Note: every value here is a machine-learned estimate of the named method's result; none was calculated or measured. Some random noise has been added.

Note on F on the Ge sublattice immediately neighbouring the Bi_Si substitutional defect in SiGe, ordered as zinc blende (the real alloy is random): association energy (energy released on pairing, with all species neutral) with ML-estimated HSE06 is 1.7 eV.
Based on ML-estimated HSE06, the pair dissociation energy (energy needed to split the neutral pair into isolated neutral defects) for W on the Si sublattice with Cl substituting for Si as its nearest neighbour in Si is estimated at 2.0 eV.
Using ML-estimated HSE06, we find that the pair binding energy (neutral charge states, negative if unbound) for an interstitial Mn atom and Zn at a site normally held by Ge on neighbouring sites in SiGe, ordered as zinc blende (the real alloy is random) is about 1.5 eV.
For the nearest-neighbour configuration of an interstitial O atom and an extra Ni atom between lattice sites in SiGe, ordered as zinc blende (the real alloy is random), we find the ML-estimated HSE06 pair binding energy (energy of the isolated neutral defects minus that of the neutral pair) to be about 0.80 eV.
Note on one Ga atom in place of a host Si atom adjacent to the Pd_N substitutional defect in orthorhombic Si2N2O: defect-pair binding energy (all species neutral, positive for attraction) with ML-estimated HSE06 is 1.5 eV.
In ML-estimated HSE06, the binding energy (energy released when two neutral defects form a neutral pair) associated with the 1NN complex of Bi on the Ge sublattice with the Se-on-Ge substitution in Ge (Fd-3m) is 1.3 eV.
We consider the first-neighbour pair formed by the Hf interstitial and the F interstitial in zinc-blende ZnS (remark: all defects neutral), for which the ML-estimated HSE06 pairwise binding energy is 3.5 eV.
The work of separation (relaxed separated slabs minus the joined interface, per unit area, with the impurity on its preferred side) obtained with ML-estimated r2SCAN+rVV10 for Rh(001) on BaWO4(001) (scheelite structure) with an amount of N equivalent to 0.22 ML where the two meet (remark: this method failed a lab check: a work of adhesion's change between two substrates) is 0.6 J/m².
Here the segregation energy (final minus initial energy as the dopant leaves the semiconductor interior for the best interface site) for the Zr interstitial where YGe meets Ge(001) (remark: an idealized interface) is given by ML-estimated r2SCAN as about -0.7 eV.
